At the ML-r²SCAN+rVV10 level, double-layer InO(OH) (remark: this method failed a lab check) shows a reversible work of separation per unit interface area of 0.69 J/m^2.
At the ML-r²SCAN+rVV10 level, Sc₂Ta₂W₃Re₂(101̄0) (space group P3̄m1) shows a surface energy σ of 3.0 J/m^2.
According to ML-r²SCAN, CaHgI₄ (space group Cmcm) has a shear modulus μ of 4.8 GPa.
According to ML-r²SCAN, a-HfSiO₄ with an AlHf metal gate, with 4.5 O/nm² at the interface (remark: a learned potential made the glass) has an ideal work of separation with unrelaxed surfaces of 2.0 J/m^2.
According to ML-r²SCAN, Ga₃Fe₂Cu (space group P4/mmm) has a bulk modulus of 123 GPa.
According to ML-r²SCAN, LaPdO₃Cl (space group C2/m) (absolute temperature 300 K) has a kL (no isotope scattering) of 6 W/m·K.
According to ML-HSE, RaCu(PO₄)F (space group P3m1) has an electronic dielectric constant of 3.0.
At the ML-r²SCAN+rVV10 level, amorphous Hf48B45Ge7 oxide (remark: a learned potential made the glass) shows a formation energy of -3.1 eV/atom.